Machine-learning estimates, not calculations

{"compound": "PbTe(110) (Fm-3m) on an Ag2SiO3(010) (P212121) substrate", "method": "surrogate r2SCAN+rVV10", "interface separation energy [J m-2]": 0.97}
{"compound": "Na(110) (Im-3m) on a V3S(101) (I-42m) substrate", "method": "surrogate r2SCAN+rVV10", "interface separation energy [J m-2]": 1.14}
{"compound": "Co(0001) on a LaScO3(010) substrate", "method": "surrogate r2SCAN+rVV10", "remark": "this method failed a lab check: a work of adhesion's change between two substrates", "work of interfacial separation per unit area [J m-2]": 1.29}
{"compound": "MoO2(101) (P42/mnm) on a PtGe2(010) (Pnnm) substrate", "method": "surrogate r2SCAN+rVV10", "interface separation energy [J m-2]": 1.6}
{"compound": "Sr(111) on a Ti-terminated PbTiO3(100) substrate", "method": "surrogate r2SCAN+rVV10", "remark": "this method failed a lab check: a work of adhesion's change between two substrates", "work of interfacial separation per unit area [J m-2]": 2.31}
{"compound": "La(001) on MgF2(101) (rutile structure)", "method": "surrogate r2SCAN+rVV10", "remark": "this method failed a lab check: a work of adhesion's change between two substrates", "work of interfacial separation per unit area [J m-2]": 0.71}
{"compound": "TaB2(10-11) (P6/mmm) on a TmAu(111) (Pm-3m) substrate", "method": "surrogate r2SCAN+rVV10", "interface separation energy [J m-2]": 2.64}
{"compound": "Au(001) on ZrO2(001) (tetragonal zirconia structure)", "method": "surrogate r2SCAN+rVV10", "remark": "this method failed a lab check: a work of adhesion's change between two substrates", "work of interfacial separation per unit area [J m-2]": 0.64}
{"compound": "ScPd3(100) (Pm-3m) on an IrP3(100) (Im-3) substrate", "method": "surrogate r2SCAN+rVV10", "remark": "this method failed a lab check: work of separation", "interface separation energy [J m-2]": 3.68}
{"compound": "Mg(0001) on TaC(110) (rock salt structure)", "method": "surrogate r2SCAN+rVV10", "remark": "this method has passed no lab check, and failed one on pairs that react", "work of interfacial separation per unit area [J m-2]": 3.01}
{"compound": "GeSb2Te4(0001) (R-3m) on a FeP2(010) (Pnnm) substrate", "method": "surrogate r2SCAN+rVV10", "interface separation energy [J m-2]": 0.39}
{"compound": "BAsO4(100) (I-4) on a CdSe(10-10) (P63mc) substrate", "method": "surrogate r2SCAN+rVV10", "interface separation energy [J m-2]": 0.49}
{"compound": "LaZn5(0001) (P6/mmm) on a RbLuSe2(10-14) (R-3m) substrate", "method": "surrogate r2SCAN+rVV10", "remark": "this method failed a lab check: work of separation", "interface separation energy [J m-2]": 0.85}
{"compound": "Ni2Si(101) (Pnma) on a Ba2OTe(001) (P4/nmm) substrate", "method": "surrogate r2SCAN+rVV10", "remark": "this method failed a lab check: work of separation", "interface separation energy [J m-2]": 1}
{"compound": "Y(0001) on a N-terminated Ti3AlN(111) substrate", "method": "surrogate r2SCAN+rVV10", "remark": "this method has passed no lab check, and failed one on pairs that react", "work of interfacial separation per unit area [J m-2]": 3.11}
{"compound": "Mo3Al2C(100) (P4132) on a W(100) (Im-3m) substrate", "method": "surrogate r2SCAN+rVV10", "interface separation energy [J m-2]": 6.48}
{"compound": "R-3m AgScO2(0001) on P21/c Ag2SiS3(10-1)", "method": "surrogate r2SCAN+rVV10", "interface separation energy [J m-2]": 0.94}
{"compound": "P63/mmc Ti(0001) on I4/mcm Ba3SiO5(110)", "method": "surrogate r2SCAN+rVV10", "remark": "this method failed a lab check: work of separation", "interface separation energy [J m-2]": 2.01}
{"compound": "Pnma IrGe(011) on Fmmm Cs2P3(111)", "method": "surrogate r2SCAN+rVV10", "remark": "this method failed a lab check: work of separation", "interface separation energy [J m-2]": 0.73}
{"compound": "Cu2CdGeTe4(001) (I-42m) on a Na2Te(111) (Fm-3m) substrate", "method": "surrogate r2SCAN+rVV10", "interface separation energy [J m-2]": 0.42}
{"compound": "I4/mmm TaNi2(110) on F-43m ZnS(100)", "method": "surrogate r2SCAN+rVV10", "remark": "this method failed a lab check: work of separation", "interface separation energy [J m-2]": 2.36}
{"compound": "IrGe(011) (Pnma) on a Ti3AlC(100) (Pm-3m) substrate", "method": "surrogate r2SCAN+rVV10", "interface separation energy [J m-2]": 3.42}
{"compound": "K(110) (Im-3m) on a Nb3Te(110) (Pm-3n) substrate", "method": "surrogate r2SCAN+rVV10", "interface separation energy [J m-2]": 0.88}
{"compound": "MgAu(110) (Pm-3m) on a CuSe2(101) (Pnnm) substrate", "method": "surrogate r2SCAN+rVV10", "interface separation energy [J m-2]": 1.24}
{"compound": "FePd(101) (P4/mmm) on a ScNbO4(010) (P2/c) substrate", "method": "surrogate r2SCAN+rVV10", "remark": "this method failed a lab check: work of separation", "interface separation energy [J m-2]": 0.94}
{"compound": "Ho(10-10) (P63/mmc) on a NdCd(111) (Pm-3m) substrate", "method": "surrogate r2SCAN+rVV10", "interface separation energy [J m-2]": 2.31}
{"compound": "CuAu3(110) (Pm-3m) on a NaCl(110) (Fm-3m) substrate", "method": "surrogate r2SCAN+rVV10", "remark": "this method failed a lab check: work of separation", "interface separation energy [J m-2]": 0.71}
{"compound": "MgAu(110) (Pm-3m) on a Ti3AlC(110) (Pm-3m) substrate", "method": "surrogate r2SCAN+rVV10", "interface separation energy [J m-2]": 2.93}
{"compound": "Im-3m K(110) on Fd-3m YRh2(110)", "method": "surrogate r2SCAN+rVV10", "interface separation energy [J m-2]": 1.14}
{"compound": "Sn(110) (I41/amd) on a BaMg2P2(10-11) (P-3m1) substrate", "method": "surrogate r2SCAN+rVV10", "remark": "this method failed a lab check: work of separation", "interface separation energy [J m-2]": 0.76}
{"compound": "HfH2(112) (I4/mmm) on a Nb5B6(010) (Cmmm) substrate", "method": "surrogate r2SCAN+rVV10", "interface separation energy [J m-2]": 4.1}
{"compound": "Pnnm NiSb2(010) on Fd-3m LaNi2(100)", "method": "surrogate r2SCAN+rVV10", "interface separation energy [J m-2]": 2.78}